Estimated by a model fitted to DFT

compound; system; functional; remark; transition level above valence band (0/-1) [eV]
α-Al₂O₃; (Cᵢ–Hᵢ) defect complex; ML-predicted HSE; shallow levels aren't counted; 4.39